| Crystal | Space group | Functional | Remark | Result |
|---|---|---|---|---|
| Si<sub>0.74</sub>Al<sub>0.14</sub>Y<sub>0.12</sub>O<sub>x</sub>N<sub>y</sub> glass (N/(N+O) = 0.15) | - | ML-r2SCAN+rVV10 | a learned potential made the glass | Young's modulus E 98 GPa |
| Ti<sub>2</sub>Os<sub>2</sub>RuRh<sub>12</sub>Au | P-42m, no. 111 | ML-r²SCAN | - | predicted E<sub>gap</sub> 0.00 eV |
| indium arsenide (110) (F-43m)/zirconia (101) (P4<sub>2</sub>/nmc) interface | - | ML-r2SCAN+rVV10 with HSE06 band edges | - | valence band lineup (InAs measured from ZrO<sub>2</sub>) 3.32 eV |
| SrPt<sub>5</sub>Si (strontium platinum silicide) | P4/mmm, no. 123 | ML-r²SCAN | - | predicted E<sub>gap</sub> 0.00 eV |
| P<sub>2</sub>O<sub>5</sub> glass | - | ML-r2SCAN with HSE06's shift | a learned potential made the glass; this method failed a lab check | predicted E<sub>Tauc</sub> 7.15 eV |
| intermetallic Ti<sub>6</sub>AuBi<sub>2</sub> | P-62m, no. 189 | ML-r²SCAN | - | shear modulus of elasticity 49 GPa |
| AgGa3(BO3)4 | P-4m2 | ML-r²SCAN | - | shear modulus of elasticity 97 GPa |
| Ba<sub>3</sub>Bi<sub>2</sub>Te<sub>2</sub>S<sub>4</sub> | R-3m, no. 166 | ML-r2SCAN+rVV10 | - | predicted E<sub>gap</sub> 1.01 eV |